Estimated by a model fitted to DFT

ML-HSE06 predicts that the 1NN complex of interstitial Li with Na at an interstitial site in low quartz (SiO2) has a stabilization energy of the pair in Li_i(-1) + Na_i(+1) → Li_i–Na_i(0) of 2.18 eV.
estimated HSE06 predicts that the nearest-neighbour configuration of a single O vacancy and the Zn interstitial in wurtzite ZnO has an energy released by the reaction v_O(+2) + Zn_i(+2) → v_O–Zn_i(+4) of -1.57 eV.
ML-HSE06 predicts that Ca on Sn's site next to Nb on Sn's site in rutile SnO2 [P42/mnm] has a binding energy (positive if they attract) (Ca_Sn(-1) + Nb_Sn(+1) → Ca_Sn–Nb_Sn(0)) of 1.06 eV.
ML-predicted HSE06 gives one Sb atom in place of a host C atom as a nearest neighbour of the Mg_C substitutional defect in 3C-SiC a neutral-state association energy of 1.82 eV.
ML-predicted HSE06 gives a Ga_Mo substitution next to a Se atom occupying a S site in 2H-MoS2 [P63/mmc] a complex binding energy with E_F at the conduction band's bottom of -0.02 eV.
estimated HSE06 predicts that the 1NN complex of the O-on-Sb substitution with Si on the Ga sublattice in zinc-blende GaSb has a binding energy for all-neutral constituents of 1.07 eV.
ML-HSE06 gives a F atom occupying a P site paired with substitutional S on the P sublattice in zinc-blende GaP a binding energy of the pair in charge state +1 of 0.57 eV.
estimated HSE06 gives the Mg_W-Ni_W complex in bulk 2H-WS2 a pair binding energy at total charge 0 of 0.85 eV.
ML-estimated HSE06 gives Na at an interstitial site with the Ti_Zr substitutional defect as its nearest neighbour in monoclinic ZrO2 a binding energy (positive if they attract) (Fermi level at the host's own trapped hole's level) of 0.22 eV.
estimated HSE06 predicts that the Si_Ga-Li_i complex in hexagonal GaN has a neutral-state association energy of -0.5 eV.
ML-estimated HSE06 predicts that Fe in place of one Al atom next to Li on the Al site in wurtzite AlN has a binding energy (positive if they attract) (Fe_Al(0) + Li_Al(0) → Fe_Al–Li_Al(0)) of 0.4 eV.
ML-estimated HSE06 predicts that the Hf vacancy beside an As_Hf substitution in monoclinic HfO2 has a binding energy, neutral complex from neutral partners of 2.46 eV.